ML estimates for real and hypothetical materials.

Task: estimate the ML-r2SCAN meta-GGA result for La2Lu3YN6 (Pmmn).
Answer: free-carrier plasma frequency 0.81 eV

Task: estimate the ML-r2SCAN meta-GGA result for YNi4Zn (F-43m).
Answer: free-carrier plasma frequency 3.53 eV

Q: What does ML-r2SCAN meta-GGA give for the neodymium aluminum silicide NdAl4Si2 (No. 58)?
A: The free-carrier plasma frequency is 4.50 eV.

Task: estimate the ML-r2SCAN meta-GGA result for the Lu-Pt-Ga compound LuPtGa (No. 62).
Answer: free-carrier plasma frequency 4.39 eV

Task: estimate the ML-r2SCAN meta-GGA result for the nickel beryllium silicide Ni2Be2Si (No. 116).
Answer: free-carrier plasma frequency 5.23 eV

Q: What does ML-r2SCAN meta-GGA give for Zr6Ag5Sb4 (I4/mmm)?
A: The free-carrier plasma frequency is 2.70 eV.

Task: estimate the ML-r2SCAN meta-GGA result for Ti3Au4Al2 (Pmm2).
Answer: free-carrier plasma frequency 2.79 eV

Q: What does ML-r2SCAN meta-GGA give for the Sc-W-Al compound ScW2Al4 (No. 139)?
A: The free-carrier plasma frequency is 3.89 eV.

Q: What does ML-r2SCAN meta-GGA give for the Hf-V-Mo compound Hf2VMo3 (No. 194)?
A: The free-carrier plasma frequency is 3.76 eV.

Task: estimate the ML-r2SCAN meta-GGA result for the chromium nickel silicide Cr3NiSi4 (No. 146).
Answer: free-carrier plasma frequency 1.42 eV

Q: What does ML-r2SCAN meta-GGA give for W4InGaC2 (P-1)?
A: The free-carrier plasma frequency is 3.99 eV.

Q: What does ML-r2SCAN meta-GGA give for AgLa6PdSn2Tl3 (No. 194)?
A: The free-carrier plasma frequency is 1.67 eV.